{"formula": "B2 Ce1 Cu3", "sg": "P6/mmm, hexagonal", "xc": "ML-r2SCAN meta-GGA", "percentage of solar radiation absorbed by an opaque slab [%]": 41.3}
{"formula": "CuB4O6F2", "sg": "P-1", "xc": "ML-r2SCAN meta-GGA", "electron polaron binding energy Ep [meV]": 308}
{"formula": "Be1 K2 Se4 Si1", "sg": "Fddd, orthorhombic", "xc": "ML-r2SCAN+rVV10 shifted to the HSE06 gap", "ideal solar conversion efficiency of a 0.5 micron thick PV cell without phonon-assisted absorption [%]": 0.5}
{"formula": "amorphous Hf35.4Zr2.7O33.4N28.5", "xc": "ML-r2SCAN+rVV10", "remark": "a learned potential made the glass", "mean bond distance [angstrom]": 2.135}
{"formula": "Ge2 Se5 Si3", "sg": "C2, monoclinic", "xc": "ML-r2SCAN meta-GGA", "Young's modulus of elasticity [GPa]": 32.3}
{"formula": "Al1 Co9 Sm1", "sg": "P-3, trigonal", "xc": "ML-r2SCAN meta-GGA", "minimum plasma frequency [eV]": 3.26}
{"formula": "Al1 Cu1 Ge1 Te4", "sg": "I-4, tetragonal", "xc": "ML-r2SCAN+rVV10 and r2SCAN", "αh": 0.175}
{"formula": "BiInO3", "sg": "R-3", "xc": "ML-HSE06 hybrid DFT", "predicted minimum direct band gap [eV]": 3.93}
{"formula": "wurtz-stannite Li2CdGeO4", "case": "at 300 K", "xc": "ML-r2SCAN meta-GGA", "off-diagonal contribution to lattice thermal conductivity in percent": 3.5}
{"formula": "Au1 In1 La2 Mo1 Ti1", "sg": "P4/nmm, tetragonal", "xc": "ML-r2SCAN meta-GGA", "largest gap in the phonon spectrum [cm-1]": 13}
{"formula": "Cl1 H13 I2 N2 Na15 O3", "sg": "P-1, triclinic", "xc": "ML-r2SCAN with spin–orbit coupling", "r2SCAN band gap with spin-orbit coupling [eV]": 2.72}
{"formula": "Fe2 Ge4 Sc1 Ta1", "sg": "P4mm, tetragonal", "xc": "ML-r2SCAN meta-GGA", "worst-axis ρ0λ [×10⁻¹⁶ Ω m²]": 44.6}